Machine-learning estimates, not calculations

surrogate HSE06 run on diamond, As_C bound to a nearest-neighbour C vacancy carrying total charge 0 finished: rate-limiting migration barrier = 8.63 eV
ML-estimated r2SCAN run on Y3Al5O12, C atom at an interstitial site [0], garnet finished: migration barrier = 1.41 eV
ML-estimated HSE06 run on Al2O3 (space group R-3c), vacancy-mediated Sr diffusion, corundum, on Al's site, paired with a vacancy of Al, charge -4 finished: migration barrier = 2.64 eV
estimated r2SCAN meta-GGA run on zinc blende ZnS, interstitial vanadium diffusion, doubly positive finished: migration barrier = 1.25 eV
surrogate r2SCAN run on ZnSe, S_Se with a neighbouring V_Se with charge +2, zinc-blende finished: kinetic barrier to long-range diffusion = 1.54 eV
ML-r2SCAN run on hafnon, HfSiO4, As on interstitial sites in charge state +1 finished: long-range migration barrier = 0.69 eV
ML-estimated r2SCAN run on HfO2 (space group P21/c), +3 state of interstitial Co, monoclinic finished: energy barrier for diffusion (excluding formation) = 3.69 eV
ML-predicted r2SCAN run on ZrO2 (space group P42/nmc), In interstitial with charge +3, tetragonal finished: migration barrier = 2.22 eV
estimated HSE06 run on SiC, S_C–V_C pair, q = 0, 3C finished: migration barrier = 4.24 eV
ML-HSE06 run on TiO2 (space group P42/mnm), arsenic migration by the vacancy mechanism, rutile, on O's site, paired with a vacancy of O, charge +1 finished: migration enthalpy = 1.91 eV
surrogate HSE06 run on zinc-blende ZnTe, interstitial Mn atom in the +1 charge state finished: rate-limiting migration barrier = 0.64 eV
ML-predicted HSE06 run on zinc-blende CdTe, vacancy-assisted Ta on Cd sites (with V_Cd) in charge state +1 finished: hopping barrier for long-range diffusion = 1.59 eV
ML-HSE06 run on bulk hexagonal BN, interstitial I [+1] finished: long-range migration barrier = 0.23 eV
surrogate r2SCAN run on zinc-blende BAs, Bi_i with charge +1 finished: migration enthalpy = 1.82 eV
ML-estimated HSE06 run on rutile SnO2, interstitial Fe atom in the +4 charge state finished: migration barrier = 1.31 eV
ML-predicted r2SCAN run on Ga2O3 (space group C2/m), diffusing Br interstitials carrying total charge +3, β-phase finished: hopping barrier for long-range diffusion = 0.64 eV